Calculated results with some random noise added

Q: What does approximate HSE06 give for Cu in interstitial configuration with charge +2 in Y3Al5O12 (garnet, unpaired electrons: 1)?
A: The migration barrier (along [1 -1 -1]) is 0.62 eV.